Estimated by a model fitted to DFT

P6/mmm TaB₂(0001) on a Pm-3m YbIn(100) substrate by estimated r2SCAN+rVV10 => work of interfacial separation 3.5 J/m2
P6/mmm VB₂(10-12) on a Pm-3m TaIr₃(100) substrate by estimated r2SCAN+rVV10 => work of interfacial separation 5.25 J/m2
P42/nmc Nb4O5(100) on P42/mcm AgTaF6(001) by estimated r2SCAN+rVV10 (remark: this method failed a lab check: work of separation) => work of interfacial separation 1.71 J/m2
Pm-3m ScRh₃(111) on a Fm-3m NiSi₂(110) substrate by estimated r2SCAN+rVV10 => work of interfacial separation 4.01 J/m2
F-43m GaAs(110) on an I4₁/amd Mg₂NF(001) substrate by estimated r2SCAN+rVV10 => work of interfacial separation 0.5 J/m2
R-3 CaSnF₆(11-20) on a R-3 CaPdF₆(01-12) substrate by estimated r2SCAN+rVV10 => work of interfacial separation 0.63 J/m2
P4/mmm PdHg(110) on an I-42d ZnCN₂(100) substrate by estimated r2SCAN+rVV10 (remark: this method failed a lab check: work of separation) => work of interfacial separation 0.49 J/m2
Pm-3n Mo₃Ga(100) on a P6₃/m Nb₃Te₄(10-10) substrate by estimated r2SCAN+rVV10 => work of interfacial separation 2.33 J/m2
P42/mnm SnO2(110) on Fm-3m Rb2PtCl6(110) by estimated r2SCAN+rVV10 => work of interfacial separation 0.4 J/m2
P6/mmm AlB2(10-12) on P6/mmm VB2(10-12) by estimated r2SCAN+rVV10 => work of interfacial separation 4.64 J/m2
Fm-3m ErSb(100) on an I-4 Ni₃P(100) substrate by estimated r2SCAN+rVV10 => work of interfacial separation 2.37 J/m2
Immm Nb₃B₄(001) on a R-3m Y₂C(10-14) substrate by estimated r2SCAN+rVV10 => work of interfacial separation 2.76 J/m2
P6₃/mmc Ti₃SiC₂(0001) on a Pnnm CuSe₂(010) substrate by estimated r2SCAN+rVV10 => work of interfacial separation 4.08 J/m2
Pnma HfSi(001) on a P-3m1 Cs₂PtC₂(11-20) substrate by estimated r2SCAN+rVV10 (remark: this method failed a lab check: work of separation) => work of interfacial separation 1.03 J/m2
Fm-3m Co₂MnGe(111) on a Fm-3m Rb₂PbCl₆(111) substrate by estimated r2SCAN+rVV10 (remark: this method failed a lab check: work of separation) => work of interfacial separation 1.77 J/m2
Pm-3m LaZn(110) on Fd-3m MgSc2S4(110) by estimated r2SCAN+rVV10 (remark: this method failed a lab check: work of separation) => work of interfacial separation 1.41 J/m2
C2/m Nb₂Se(100) on a C2/c GdNbO₄(110) substrate by estimated r2SCAN+rVV10 (remark: this method failed a lab check: work of separation) => work of interfacial separation 1.15 J/m2
CaTiO₃(001) with a Bi(0001) overlayer by estimated r2SCAN+rVV10 (remark: this method failed a lab check: a work of adhesion's change between two substrates) => work of separation (WoS) 0.35 J/m2
Pm-3m Ti₃InN(100) on a Fm-3m SrS(100) substrate by estimated r2SCAN+rVV10 (remark: this method failed a lab check: work of separation) => work of interfacial separation 1.05 J/m2
Pm-3m HoTl(110) on a C2/c GdNbO₄(010) substrate by estimated r2SCAN+rVV10 (remark: this method failed a lab check: work of separation) => work of interfacial separation 1.34 J/m2
P-62m TaN(10-11) on Fm-3m LiBr(110) by estimated r2SCAN+rVV10 (remark: this method failed a lab check: work of separation) => work of interfacial separation 1.07 J/m2
P-42₁c Pd₄S(100) on a Fm-3m HfC(100) substrate by estimated r2SCAN+rVV10 => work of interfacial separation 2.93 J/m2
P2/c GdTaO4(001) on P-4m2 Ga2AsP(112) [zincblende (110)] by estimated r2SCAN+rVV10 => work of interfacial separation 0.78 J/m2
R-3c Ti2O3(01-12) on R-3m PdCoO2(0001) by estimated r2SCAN+rVV10 => work of interfacial separation 4.34 J/m2
I4/mcm Hf₂Ge(112) on a Fm-3m YB₁₂(111) substrate by estimated r2SCAN+rVV10 => work of interfacial separation 4.86 J/m2
P4/mmm CuAu(110) on I41/amd TiO2(101) by estimated r2SCAN+rVV10 (remark: this method failed a lab check: work of separation) => work of interfacial separation 0.81 J/m2
Ba(110) on NiSi(210) (MnP structure) by estimated r2SCAN+rVV10 (remark: this method has passed no lab check, and failed one on pairs that react) => work of separation (WoS) 2.3 J/m2
I41md TaP(103) on P-3m1 Sb2Te(0001) by estimated r2SCAN+rVV10 => work of interfacial separation 0.83 J/m2
Ta-terminated Ta₂AlC(0001) with a Pd(001) overlayer by estimated r2SCAN+rVV10 (remark: this method has passed no lab check, and failed one on pairs that react) => work of separation (WoS) 5.73 J/m2
R-3c Ni₃C(11-23) on a Pm-3m TmTl(110) substrate by estimated r2SCAN+rVV10 => work of interfacial separation 3.35 J/m2
P2₁/m TaSe₃(001) on an Ama2 Sr₂SnS₄(100) substrate by estimated r2SCAN+rVV10 (remark: this method failed a lab check: work of separation) => work of interfacial separation 0.44 J/m2
Pca21 ZrO2(210) on Cmc21 Zn2PN3(100) by estimated r2SCAN+rVV10 => work of interfacial separation 1.84 J/m2